Learned estimates of DFT results for possibly hypothetical materials (not first-principles results).

Compound  Space group  System  Theory  Remark  Result
Fm-3m Co2FeSi(100) on Fm-3m Al(100)  -  -  ML-r²SCAN+rVV10  this method failed a lab check  work of separation (WoS) 5.11 J m-2
Tl$_{2}$ThO$_{3}$  Cmcm  -  ML-r²SCANh  -  formation energy from the elements -2.32 eV atom⁻¹
L12 NbRh$_{3}$  -  -  ML-r2SCAN meta-GGA  without LO-TO splitting  highest optical phonon frequency at Γ 215 cm^-1
rhombohedral CuRhO$_{2}$(10$\bar{1}$4)/tetragonal InGaSb$_{2}$(100) [zincblende (110)] interface  -  -  ML-r²SCAN+rVV10 with HSE06 band edges  -  VBO (film − the substrate) -0.95 eV
SmAlTeO$_{6}$  P$\bar{3}$1c  Ca substitutional on Te, in the growth limit that most favours this defect  ML-r²SCAN with HSE06 band edges  further charges may be stable  defect formation energy at mid-gap 5.52 eV
V-terminated V$_{3}$Si(111)/Sn(100) interface  -  -  ML-r²SCAN+rVV10  this method failed a lab check  interfacial cleavage energy 2.71 J m-2
amorphous Pb57Hf34B9 oxide  -  -  ML-r²SCAN+rVV10  a learned potential made the glass  per-atom formation energy -2.38 eV atom⁻¹
Bi4Cu4S9  Pnma  P on S's site, in the growth that favours it most  ML-r²SCAN with HSE06 band edges  further charges may be stable  defect formation energy at mid-gap 0.97 eV